{"compound": "In2GeS4", "space_group": "Pnma, #62", "system": "substitutional Mg impurity at the In site", "method": "ML-DD-RSH-CAM", "remark": "further charges may be stable", "transition level above valence band (0/-1) [eV]": 0.17}
{"compound": "ScAlTeO6", "space_group": "P-31c, #163", "system": "substitutional Ge impurity at the Sc site", "method": "ML-r2SCAN with HSE06 band edges", "remark": "further charges may be stable", "transition level above valence band (0/-1) [eV]": 3.96}
{"compound": "Rb9Ca4Mg6Cu2F36", "space_group": "Pm, #6", "system": "interstitial H atom", "method": "ML-r2SCAN with HSE06 band edges", "remark": "further charges may be stable", "transition level above valence band (0/-1) [eV]": 2.82}
{"compound": "SmOCl", "space_group": "P4/nmm, #129", "system": "native Sm interstitial", "method": "ML-DD-RSH-CAM", "remark": "further charges may be stable; 4f levels left out", "transition level above valence band (0/-1) [eV]": 6.36}
{"compound": "Sn3TiO8", "space_group": "Immm", "system": "N on O's site", "method": "ML-HSE06", "remark": "further charges may be stable", "transition level above valence band (0/-1) [eV]": 2.07}
{"compound": "BeP2", "space_group": "P43212, #96", "system": "substitutional C impurity at the P site", "method": "ML-r2SCAN with HSE06 band edges", "remark": "further charges may be stable", "transition level above valence band (0/-1) [eV]": 0.46}
{"compound": "As2S3", "space_group": "P21/c", "system": "Ge on As's site", "method": "ML-r2SCAN+rVV10 with HSE06 band edges", "remark": "further charges may be stable", "transition level above valence band (0/-1) [eV]": 1.09}
{"compound": "CdHfN2", "space_group": "I-42d", "system": "Sn on N's site", "method": "ML-r2SCAN with HSE06 band edges", "remark": "further charges may be stable", "transition level above valence band (0/-1) [eV]": 1.99}
{"compound": "SiS2", "space_group": "P21/c", "system": "Br on S's site", "method": "ML-r2SCAN with HSE06 band edges", "remark": "further charges may be stable", "transition level above valence band (0/-1) [eV]": 2.87}
{"compound": "SrGeTe2", "space_group": "R-3m, #166", "system": "Ge antisite on the Te site", "method": "ML-HSE06", "remark": "further charges may be stable", "transition level above valence band (0/-1) [eV]": 0.69}
{"compound": "Sc2GeS5", "space_group": "Pbam", "system": "Zn on Sc's site", "method": "ML-HSE06", "remark": "further charges may be stable", "transition level above valence band (0/-1) [eV]": 0.20}
{"compound": "Li6Y2GaIr3O12", "space_group": "P1", "system": "Li on Y's site", "method": "ML-r2SCAN with HSE06 band edges", "remark": "further charges may be stable", "transition level above valence band (0/-1) [eV]": 0.77}